Machine-learning estimates, not calculations

At the surrogate HSE06 level, the Al-Cl pair (Al_C–Cl_i) in C (space group Fd-3m) (remark: shallow levels aren't counted) shows a donor ionization energy (+1/0) of 4.77 eV.
At the estimated HSE06 level, the Li-S pair (LiHf–SO) in monoclinic HfO2 shows a complex binding energy (Li_Hf⁻¹ + S_O⁺⁴ -> (Li_Hf-S_O)⁺³, positive = bound) of 5.73 eV.
According to ML-r2SCAN, F migration by the vacancy mechanism in Sc2O3 (space group Ia-3) (bixbyite, on O's site, paired with a vacancy of O, charge +1) has a migration barrier of 2.22 eV.
At the ML-HSE06 level, Zn on Y's site next to a vacancy of O in cubic Y2O3 (space group Ia-3) shows a complex binding energy (Zn_Y⁻¹ + v_O⁻¹ -> (Zn_Y-v_O)⁻², positive = bound) of 1.1 eV.
At the ML-estimated HSE06 level, the K-P pair (KMo–PS) in molybdenite (MoS2) (space group P6_3/mmc) shows a complex binding energy (K_Mo⁺¹ + P_S⁻¹ + 2 h⁺ -> (K_Mo-P_S)⁺², positive = bound) of 1.44 eV.
According to ML-r2SCAN, vacancy-mediated Al diffusion on the Zn sublattice in SZn (space group F-43m) (zinc-blende, q = -1) has a migration barrier of 1.62 eV.
According to surrogate HSE06, the Cl-La pair (ClO–LaSn) in tetragonal rutile O2Sn has a complex binding energy (Cl_O⁺¹ + La_Sn⁻¹ -> (Cl_O-La_Sn)⁰, positive = bound) of 0.76 eV.
At the ML-predicted HSE06 level, vacancy-mediated Be diffusion on the Zr sublattice in O2Zr (space group P2_1/c) (monoclinic, q = -6) shows a migration barrier of 1.86 eV.